{"formula": "YbPt2AuB", "sg": "P4mm, #99", "xc": "ML-r2SCAN", "Drude plasma energy ħΩ_p [eV]": 3.73}
{"formula": "Ti8Si", "sg": "Cm, #8", "xc": "ML-r2SCAN", "Drude plasma energy ħΩ_p [eV]": 1.77}
{"formula": "Ti4Pd5Mg", "sg": "P4/mmm, #123", "xc": "ML-r2SCAN", "Drude plasma energy ħΩ_p [eV]": 4.37}
{"formula": "CoBi3", "sg": "P4/nmm", "xc": "ML-r2SCAN, from the Fermi surface", "⟨ħω_p⟩ [eV]": 4.14}
{"formula": "Sc2FeSi2", "sg": "Immm, #71", "xc": "ML-r2SCAN", "Drude plasma energy ħΩ_p [eV]": 2.11}
{"formula": "Ir4Au2In3", "sg": "P-1", "xc": "ML-r2SCAN", "Drude plasma energy ħΩ_p [eV]": 3.70}
{"formula": "Sr2ScMn2O7", "sg": "P2_1/m, #11", "xc": "ML-r2SCAN+U", "Drude plasma energy ħΩ_p [eV]": 2.18}
{"formula": "NaCa3Bi3", "sg": "Amm2, #38", "xc": "ML-r2SCAN", "Drude plasma energy ħΩ_p [eV]": 2.12}
{"formula": "Y6Fe23", "sg": "Fm-3m, #225", "xc": "ML-r2SCAN", "Drude plasma energy ħΩ_p [eV]": 2.55}
{"formula": "Sm", "sg": "Fm-3m, #225", "xc": "ML-r2SCAN", "Drude plasma energy ħΩ_p [eV]": 5.05}
{"formula": "LaNiRuGe2", "sg": "I-4m2, #119", "xc": "ML-r2SCAN", "Drude plasma energy ħΩ_p [eV]": 3.79}
{"formula": "PdPt9In2", "sg": "P3m1, #156", "xc": "ML-r2SCAN", "Drude plasma energy ħΩ_p [eV]": 4.26}
{"formula": "V3WN7Se", "sg": "R3m", "xc": "ML-r2SCAN+rVV10", "Drude plasma energy ħΩ_p [eV]": 1.35}
{"formula": "Ru2Ni7P4", "sg": "Pmn2_1, #31", "xc": "ML-r2SCAN", "Drude plasma energy ħΩ_p [eV]": 2.01}
{"formula": "Sc3Ni2RhSn3", "sg": "P-62m, #189", "xc": "ML-r2SCAN", "Drude plasma energy ħΩ_p [eV]": 3.09}
{"formula": "CaSc2Ni", "sg": "Pnma, #62", "xc": "ML-r2SCAN", "Drude plasma energy ħΩ_p [eV]": 1.66}
{"formula": "La5Os2Si", "sg": "I4/mcm, #140", "xc": "ML-r2SCAN", "Drude plasma energy ħΩ_p [eV]": 2.38}
{"formula": "MgPd2P", "sg": "Pnma", "xc": "ML-r2SCAN", "Drude plasma energy ħΩ_p [eV]": 2.89}
{"formula": "YMgIr", "sg": "P-62m, #189", "xc": "ML-r2SCAN", "Drude plasma energy ħΩ_p [eV]": 3.12}
{"formula": "La8SiSe4S3", "sg": "R-3m, #166", "xc": "ML-r2SCAN+rVV10", "Drude plasma energy ħΩ_p [eV]": 3.32}
{"formula": "Ni2IrPdAl4", "sg": "R-3m", "xc": "ML-r2SCAN", "Drude plasma energy ħΩ_p [eV]": 5.39}
{"formula": "Rh12Ir3Fe", "sg": "P3221", "xc": "ML-r2SCAN", "Drude plasma energy ħΩ_p [eV]": 4.15}
{"formula": "YPd2Cu3", "sg": "P6/mmm", "xc": "ML-r2SCAN", "Drude plasma energy ħΩ_p [eV]": 4.98}
{"formula": "BaSr2Ca10Sc2SiOs3", "sg": "P2/m, #10", "xc": "ML-r2SCAN", "Drude plasma energy ħΩ_p [eV]": 1.82}